Rough figures, taken from calculations and perturbed at random.

With approximate DFT (r2SCAN), the strongest segregation energy for the Ru host with F solute at T = 650 K is about -2.2 eV.
The approximate DFT (r2SCAN) number for the E_a for diffusion of Ag migration by the vacancy mechanism in W (Im-3m, bcc, on W's site, paired with a vacancy of W) is 4.64 eV.
For B on Si's site next to B on Si's site in 3C-SiC (F-43m), approximate hybrid DFT (HSE06) gives the (-1/-2) level relative to the valence band maximum as about 0.6 eV.
For Fe substituting for Ga or In at the In0.5Ga0.5As/InP(001) interface (1.43×10¹⁴ cm⁻²), the energy for In-site substitution in the seventh InP atomic plane with respect to the main interfacial site expected from approximate DFT (r2SCAN) is about 0.06 eV.
Modelling substitutional zinc (Zn_{Si}) in Si with approximate DFT (r2SCAN), one finds that the (-1/-2) level relative to the valence band maximum is 0.59 eV.
The approximate DFT (r2SCAN) prediction for the E_rel (lowest found at r = 3.75 Å, q = 0, zero at the nearest pair) of a defect pair of a strontium atom occupying a zirconium lattice site and an oxygen-site vacancy (Sr_{Zr}–V_{O}) in baddeleyite (ZrO2) is 1.03 eV.
For the binding energy E_b (positive = bound) for neutral defects for a defect pair of a tantalum atom occupying a tungsten lattice site and a sulfur-site vacancy (Ta_{W}–V_{S}) in tungstenite (WS2) (P6_3/mmc), the approximate hybrid DFT (HSE06) value is about -0.2 eV.
Approximate DFT (r2SCAN) GB segregation free energy for the Ir host with P solute at T = 800 K: about -1.9 eV.
Note that the approximate PBE0 binding energy E_b (positive = bound) for O_{i}⁰ + O_{i}⁺¹ → (O_{i}-O_{i})⁺¹ for a defect pair of a native oxygen interstitial and a native oxygen interstitial (O_{i}–O_{i}) in sapphire (Al2O3) is 0.30 eV.
